Properties predicted by machine learning for known or invented materials (not simulated directly)

When the Li_Zn defect in SZn (space group P63mc, No. 186) is calculated with ML-DD-RSH-CAM (remark: further charges may be stable), the transition level ε(+/0) measured from the VBM is 0.39 eV. We ran ML-HSE06+SOC on the junction between Hg0.4375Mg0.5625S and InP, (001) orientation, at the in-plane lattice constant of InP (remark: this method failed a lab check) and found that its conduction-band offset (second layer minus the first layer) is 0.15 eV. When Cs2RbVTe3Se (space group Pmn21) (temperature: 300) is calculated with ML-r²SCAN+rVV10, the r2SCAN-BTE orientationally averaged lattice thermal conductivity at 300 K in the isotopically pure limit is 0.240 W/(m·K). We ran ML-r2SCAN on 59SiO2–41TiO2 glass (mol%) (remark: a learned potential made the glass) and found that its formation energy per atom (ΔE_f) is -2.94 eV per atom.